Machine-learning estimates, not calculations

Im-3m Li(110) on Pnma LaGaO3(100) | ML-estimated r2SCAN+rVV10 (remark: this method failed a lab check: work of separation) | work per unit area to separate the interface into two free surfaces 1.7 J/m^2
TbHg(110) [Pm$\bar{3}$m]/RuAl$_{2}$(101) [Fddd] interface | ML-estimated r2SCAN+rVV10 (remark: this method failed a lab check: work of separation) | work per unit area to separate the interface into two free surfaces 2.5 J/m^2
Cmcm NiB(111) on Ibam Ti6Ge5(110) | ML-estimated r2SCAN+rVV10 | work per unit area to separate the interface into two free surfaces 3.3 J/m^2
GaAs(111)B [F$\bar{4}$3m]/ZnSe(111)A [F$\bar{4}$3m] interface | ML-estimated r2SCAN+rVV10 | work per unit area to separate the interface into two free surfaces 1.9 J/m^2
ScAl$_{3}$(100) [Pm$\bar{3}$m]/AuSn$_{4}$(010) [Ccce] interface | ML-estimated r2SCAN+rVV10 | work per unit area to separate the interface into two free surfaces 1.8 J/m^2
NbAs(001) [I4$_{1}$md]/PbSe(110) [Fm$\bar{3}$m] interface | ML-estimated r2SCAN+rVV10 (remark: this method failed a lab check: work of separation) | work per unit area to separate the interface into two free surfaces 2.2 J/m^2
Ni$_{3}$S$_{2}$(10$\bar{1}$1) [R32]/Cu$_{3}$NbSe$_{4}$(100) [P$\bar{4}$3m] interface | ML-estimated r2SCAN+rVV10 (remark: this method failed a lab check: work of separation) | work per unit area to separate the interface into two free surfaces 1.2 J/m^2
Pnma PtGe(101) on P6/mmm YB2(10-11) | ML-estimated r2SCAN+rVV10 | work per unit area to separate the interface into two free surfaces 2.6 J/m^2
HfH$_{2}$(112) [I4/mmm]/K$_{2}$PdCl$_{4}$(001) [P4/mmm] interface | ML-estimated r2SCAN+rVV10 (remark: this method failed a lab check: work of separation) | work per unit area to separate the interface into two free surfaces 1.5 J/m^2
MgCu$_{2}$(100) [Fd$\bar{3}$m]/ZrN(100) [Fm$\bar{3}$m] interface | ML-estimated r2SCAN+rVV10 | work per unit area to separate the interface into two free surfaces 1.9 J/m^2
ScGe(010) [Cmcm]/V$_{3}$B$_{4}$(001) [Immm] interface | ML-estimated r2SCAN+rVV10 | work per unit area to separate the interface into two free surfaces 3.1 J/m^2
Rh$_{2}$P(111) [Fm$\bar{3}$m]/YRh$_{2}$(111) [Fd$\bar{3}$m] interface | ML-estimated r2SCAN+rVV10 | work per unit area to separate the interface into two free surfaces 3.3 J/m^2